ML-r²SCAN+rVV10 gives single-layer BiOI contacted by PdBi₂ an ideal work of separation (unrelaxed) of 0.3 J/m2.
ML-r²SCAN+rVV10 gives single-layer GaSe contacted by VTe₂ an ideal work of separation (unrelaxed) of 0.3 J/m2.
ML-r²SCAN+rVV10 predicts that monolayer BiOI on TiSe2 has an ideal work of separation (unrelaxed) of 0.2 J/m2.
ML-r²SCAN+rVV10 gives single-layer Sb₂Te₃ contacted by Ru (10-11) an ideal work of separation (unrelaxed) of 3.0 J/m2.
ML-r²SCAN+rVV10 gives single-layer Sb₂Te₃ contacted by Zn (0001) an ideal work of separation (unrelaxed) of 0.5 J/m2.
ML-r²SCAN+rVV10 predicts that single-layer SnS contacted by Sc (0001) has an ideal work of separation (unrelaxed) of 4.7 J/m2.
ML-r²SCAN+rVV10 predicts that single-layer WSe₂ contacted by TiS₂ has an ideal work of separation (unrelaxed) of 0.3 J/m2.
ML-r²SCAN+rVV10 predicts that monolayer WS2 on Nb2CS2 has an ideal work of separation (unrelaxed) of 0.3 J/m2.
ML-r²SCAN+rVV10 gives single-layer WSe₂ contacted by TiC (100) an ideal work of separation (unrelaxed) of 0.4 J/m2.
ML-r²SCAN+rVV10 gives single-layer ZrS₂ contacted by NbS₂ an ideal work of separation (unrelaxed) of 0.3 J/m2.
ML-r²SCAN+rVV10 gives monolayer MoSe2 on NbC(100) an ideal work of separation (unrelaxed) of 0.7 J/m2.
ML-r²SCAN+rVV10 gives single-layer SnSe contacted by Nb₂CS₂ an ideal work of separation (unrelaxed) of 0.4 J/m2.
ML-r²SCAN+rVV10 gives single-layer h-BN contacted by Ta (110) an ideal work of separation (unrelaxed) of 0.3 J/m2.
ML-r²SCAN+rVV10 gives monolayer GeS on Cu(111) an ideal work of separation (unrelaxed) of 1.1 J/m2.
ML-r²SCAN+rVV10 gives single-layer Sb₂Te₃ contacted by PtTe an ideal work of separation (unrelaxed) of 0.3 J/m2.
ML-r²SCAN+rVV10 predicts that single-layer SnSe₂ contacted by MoSi₂ (110) has an ideal work of separation (unrelaxed) of 2.3 J/m2.